Surrogate-model predictions

CoSn(10-10)/ThOSe(001) stack; ML-r2SCAN+rVV10 (remark: this method failed a lab check: work of separation); work of separation 1.1 J/m²
Fm-3m Pt(111) on R-3m PdCoO2(01-12); ML-r2SCAN+rVV10; work of separation 2.25 J/m²
Na(110) on Sr-ended SrVO3(001) (cubic perovskite structure); ML-r2SCAN+rVV10 (remark: this method has passed no lab check, and failed one on pairs that react); work of separation 0.46 J/m²
SnF3(110)/PbS(110) stack; ML-r2SCAN+rVV10; work of separation 0.48 J/m²
TmMg(100)/BaSe(100) stack; ML-r2SCAN+rVV10 (remark: this method failed a lab check: work of separation); work of separation 0.88 J/m²
LaCu2(10-11)/TaB2(10-11) stack; ML-r2SCAN+rVV10; work of separation 2.57 J/m²
AlGaN2(100) [wurtzite (11-20)]/Sr2Sn(100) stack; ML-r2SCAN+rVV10; work of separation 1.25 J/m²
LaBr3(10-10)/Li2S(111) stack; ML-r2SCAN+rVV10; work of separation 0.22 J/m²
cubic TaN(100)/Ba2Nb5O9(001) stack; ML-r2SCAN+rVV10; work of separation 1.39 J/m²
TaS3(10-2)/AlAs(110) stack; ML-r2SCAN+rVV10 (remark: this method failed a lab check: work of separation); work of separation 0.3 J/m²
Zr(10-10)/LaSF(001) stack; ML-r2SCAN+rVV10 (remark: this method failed a lab check: work of separation); work of separation 1.84 J/m²
Rh(110)/La3TaO7(001) stack; ML-r2SCAN+rVV10 (remark: this method failed a lab check: work of separation); work of separation 2.18 J/m²
Zn(0001)/TiW(110) [bcc (110)] stack; ML-r2SCAN+rVV10; work of separation 3.02 J/m²
P-3m1 PtSe2(0001) on Pm-3n Nb3Au(111); ML-r2SCAN+rVV10; work of separation 2.57 J/m²
Cr3Si(110)/MgAl2O4(110) stack; ML-r2SCAN+rVV10 (remark: this method failed a lab check: work of separation); work of separation 2.07 J/m²
Ta2AlC(0001)/tetragonal BaTiO3(110) stack; ML-r2SCAN+rVV10 (remark: this method failed a lab check: work of separation); work of separation 2.24 J/m²
Ti(0001)/Mo2C(111); ML-r2SCAN+rVV10 (remark: this method has passed no lab check, and failed one on pairs that react); work of separation 4.9 J/m²
Nb2Se9(001)/NaInSe2(10-14) stack; ML-r2SCAN+rVV10; work of separation 0.34 J/m²
ZrSi(010)/Hf2Te(001) stack; ML-r2SCAN+rVV10; work of separation 1.55 J/m²
Ag2O3(010)/SrMoO4(001) stack; ML-r2SCAN+rVV10; work of separation 1.16 J/m²
Dy(10-11)/tetragonal HfO2(101) stack; ML-r2SCAN+rVV10 (remark: this method failed a lab check: work of separation); work of separation 2.18 J/m²
Mo2C(010)/ThRh3(111) stack; ML-r2SCAN+rVV10; work of separation 4.34 J/m²
Cmcm YGe3(010) on Pm-3m MgAg(110); ML-r2SCAN+rVV10; work of separation 1.94 J/m²
SrTl(111)/Li(110) stack; ML-r2SCAN+rVV10; work of separation 1.24 J/m²
TiAl(101)/LaScO3(100); ML-r2SCAN+rVV10 (remark: this method failed a lab check: a work of adhesion's change between two substrates); work of separation 1.78 J/m²
Pb(001)/KBr(110); ML-r2SCAN+rVV10 (remark: this method failed a lab check: a work of adhesion's change between two substrates); work of separation 0.29 J/m²
K(110) on Sn-ended CaSnO3(010) (orthorhombic perovskite structure); ML-r2SCAN+rVV10 (remark: this method failed a lab check: a work of adhesion's change between two substrates); work of separation 1.31 J/m²
P42/mnm GeO2(100) on P212121 BeO2H2(001); ML-r2SCAN+rVV10; work of separation 1.39 J/m²
CuAu3(100)/CaHBr(001) stack; ML-r2SCAN+rVV10 (remark: this method failed a lab check: work of separation); work of separation 0.42 J/m²
Ag2BaS2(0001)/Sb2Te2Se(0001) stack; ML-r2SCAN+rVV10; work of separation 0.59 J/m²
Fd-3m HfMo2(110) on I4/mcm Ir3Si(001); ML-r2SCAN+rVV10; work of separation 6.05 J/m²
P212121 ZnO2H2(001) on R-3m B(01-12); ML-r2SCAN+rVV10; work of separation 2.47 J/m²